Estimated by a model fitted to DFT

surrogate r²SCAN+rVV10 gives Pnma Ru4Si3(001) on P4/mmm MnPd(110) a work of separation (WoS) of 3.41 J/m^2.

surrogate r²SCAN+rVV10 predicts that a Ti₅Si₄(101) [P4₁2₁2]/NbAs(001) [I4₁md] stack has a work of separation (WoS) of 4.04 J/m^2.

surrogate r²SCAN+rVV10 gives the Ag(001)/ScN(001) interface (remark: this method failed its lab check) an interfacial cleavage energy of 1.04 J/m^2.

surrogate r²SCAN+rVV10 gives Pm-3m YPt3(100) on P213 PtAl(110) a work of separation (WoS) of 3.92 J/m^2.

surrogate r²SCAN+rVV10 predicts that P6/mmm NbAu2(10-10) on P-31m Ta2N(11-2-1) has a work of separation (WoS) of 4.72 J/m^2.

surrogate r²SCAN+rVV10 predicts that a SiO₂(101) [I4̄2d]/MgTiO₃(0001) [R3̄] stack has a work of separation (WoS) of 2.04 J/m^2.

surrogate r²SCAN+rVV10 predicts that a Ti₃O(0001) [P3̄1c]/Ti₈C₅(011̄2) [R3̄m] stack has a work of separation (WoS) of 3.72 J/m^2.

surrogate r²SCAN+rVV10 predicts that a Be(0001) [P6₃/mmc]/BP(100) [F4̄3m] stack (remark: this method failed a lab check: work of separation) has a work of separation (WoS) of 2.82 J/m^2.

surrogate r²SCAN+rVV10 predicts that a Pt₆Si₅(001) [P2₁/m]/InSe(0001) [R3m] stack (remark: this method failed a lab check: work of separation) has a work of separation (WoS) of 0.61 J/m^2.

surrogate r²SCAN+rVV10 gives Fm-3m Au(111) on R-3 CaPtF6(01-12) (remark: this method failed a lab check: work of separation) a work of separation (WoS) of 0.48 J/m^2.

surrogate r²SCAN+rVV10 predicts that a TaN(112̄0) [P6̄2m]/LaOCl(001) [P4/nmm] stack (remark: this method failed a lab check: work of separation) has a work of separation (WoS) of 0.33 J/m^2.

surrogate r²SCAN+rVV10 predicts that Fm-3m Ir(100) on P42/nmc HfO2(001) (remark: this method failed a lab check: work of separation) has a work of separation (WoS) of 1.66 J/m^2.

surrogate r²SCAN+rVV10 gives a Pt₅Se₄(001) [P2₁/c]/V₂GaC(0001) [P6₃/mmc] stack a work of separation (WoS) of 3.38 J/m^2.

surrogate r²SCAN+rVV10 predicts that a MoO₂(101̄) [P2₁/c]/Ta₂C(011̄1) [P3̄m1] stack has a work of separation (WoS) of 3.03 J/m^2.

surrogate r²SCAN+rVV10 predicts that Cmcm V2B3(010) on P6/mmm YGa2(0001) has a work of separation (WoS) of 3.28 J/m^2.

surrogate r²SCAN+rVV10 predicts that a CdZnTe₂(001) [P4̄m2] [zincblende (100)]/Al₂O₃(100) [C2/m] stack has a work of separation (WoS) of 0.29 J/m^2.